Surrogate-model predictions for known or invented materials (not simulated directly)

[ML-r2SCAN] BaAg2SiSe2S2 (C2): maximum piezoelectric coupling k² for the thickness mode = 0.65 %
[ML-r²SCAN+rVV10 and r²SCAN] Te2MoO7 (Pmn21): maximum piezoelectric coupling k² for the thickness mode = 14.78 %
[ML-r2SCAN] PbMn4O9 (C2): maximum piezoelectric coupling k² for the thickness mode = 2.47 %
[ML-r²SCAN+rVV10 and r²SCAN] CsLaSiSe4 (P212121): maximum piezoelectric coupling k² for the thickness mode = 0.05 %
[ML-r²SCAN and HSE06] Mn2VO3(NbO4) (Cm): maximum piezoelectric coupling k² for the thickness mode = 15.54 %
[ML-r2SCAN] Zr3SiO8 (I-42m): maximum piezoelectric coupling k² for the thickness mode = 11.89 %
[ML-r²SCAN+rVV10 and r²SCAN] Cs3Tb3Si2GeS12 (Pc): maximum piezoelectric coupling k² for the thickness mode = 1.89 %
[ML-r²SCAN and HSE06] potassium ozonide (Imm2): maximum piezoelectric coupling k² for the thickness mode = 6.56 %